Properties predicted by machine learning for materials that may not exist (not first-principles results)

[ML-r2SCAN] Mg2RhPd2Sn5 [P4/mbm]: absorptance averaged over the solar spectrum in the opaque limit = 36.0 %